Approximate values from a learned model for possibly hypothetical materials (not first-principles results).

tetragonal MnCo3Ni10IrRu3 in I-4m2 was studied in ML-r²SCAN, where its estimated VBM–CBM gap equals 0.00 eV. Within ML-r2SCAN+rVV10, monoclinic CsKSnSe2S in C2/m is found to have a CBM effective mass of 0.56 mₑ. Within ML-r2SCAN+rVV10 with HSE06 band edges, SnO2(101) [P4_2/mnm] covered by BaSnF6(10-10) [R-3] is found to have a VBO (film − the substrate) of -3.00 eV. monoclinic W-Ni-Pt compound WNiPt3 (103) in C2/c was studied in ML-RPBE, where its DFT-RPBE adsorption energy E_ads of H equals -0.46 eV.